# A fitted model's guesses for possibly hypothetical materials (not calculations)

Q: What does ML-HSE06 give for Fr6Ba2Ca3MnF16 in C2/m?
A: The estimated electronic band gap is 4.22 eV.

Q: What does ML-HSE06 give for tetragonal PbMnO4 in I41md?
A: The estimated electronic band gap is 1.34 eV.

Task: estimate the ML-evGW0 result for monoclinic C2H6CsNO4S2 in P21/c.
Answer: estimated electronic band gap 9.67 eV

Task: estimate the ML-HSE06 result for monoclinic PtN2O6 in P21/c.
Answer: estimated electronic band gap 3.48 eV

Task: estimate the ML-GW (G0W0@r2SCAN) result for monoclinic Ga2N4F2 in C2/m.
Answer: estimated electronic band gap 5.90 eV

Q: What does ML-HSE06 give for triclinic Ga3Al3Be2Li2As8 in P-1?
A: The estimated electronic band gap is 1.67 eV.

Q: What does ML-DD-RSH-CAM with spin-orbit coupling give for BaPbZrSO6 in P-3m1?
A: The estimated electronic band gap is 5.14 eV.

Q: What does ML-HSE06 give for monoclinic Ti9Ta6Y8S6O39 in Pc?
A: The estimated electronic band gap is 2.30 eV.

Task: estimate the ML-HSE06 result for rhombohedral Sr2Ge3O8 in R-3m.
Answer: estimated electronic band gap 4.47 eV

Q: What does ML-HSE06 give for monoclinic MnSnCsCl5 in C2/c?
A: The estimated electronic band gap is 3.70 eV.

Q: What does ML-HSE06 give for Ba2Mg2As2O in P63/mmc?
A: The estimated electronic band gap is 1.85 eV.

Q: What does ML-G0W0 with spin-orbit coupling give for monoclinic PdBa2TeO6 in C2/m?
A: The estimated electronic band gap is 3.38 eV.